Estimates, from a fitted model

Columns: ML-estimated bandgap [eV]; ML-estimated modulus of elasticity [GPa]
Na1.8Li0.2Ag3Sb3S7: 1.84 31.6
Sr₂.₆₃La₀.₃₇Ge₁.₇₄Sb₁.₂₆Se₈ [Pnma]: 1.59 46.3
Ho₁₆Rb₅BO₂₈: 5.16 146
BaCuTeI: 2.22 39.5
Er₁.₉₂Y₀.₀₈Cu₂O₅: 2.30 146
NbFeI₂O₉: 2.14 88
La₃NaSnS₇: 2.55 69
In₂CuS₄: 1.09 63
ZnIn₀.₁Ga₁.₉Se₄: 2.40 68
SrCo0.9Zn0.1F4: 4.63 74
SnSb2O3F2: 3.15 52
EuAg2SnSe4 [Ama2]: 1.60 38.8
SmIn₀.₂₅Bi₀.₇₅O₃: 2.94 127
SrZnGeS₄: 3.44 57
Gd₀.₃Nd₀.₇H₃O₃: 5.41 74
In0.1Ga0.9As0.1Sb0.9: 0.61 78
Na6Ca4Si6Sn2S23: 2.99 38.8
Cd0.98Cu0.02Te: 1.48 37.3
BaY2S4: 2.95 83
I₈O₉W₄ [P1̄]: 1.27 41.0
SrBe₂N₁.₉₄Sn₀.₀₆: 2.53 164
Sr₂Dy₆Zr₆MoO₂₅: 3.54 214
Sr2CuS0.2O5.8H6: 3.05 70
SrNb₂O₃(NO₄)₂: 3.15 73
TbFe₂O₅: 1.49 181
Ca₀.₂₃Mn₀.₇₇GeN₂: 2.61 178
Ba₃Ta₂SmO₉: 4.35 177
KMgPO₄: 7.43 74
Cs3SbTe3 [P213]: 1.75 15.1
BaZr₀.₉₈V₀.₀₂O₃: 3.96 243
Nd2Sc2Pt2Cl2O9: 2.34 111
CrAsS₄: 1.15 48.2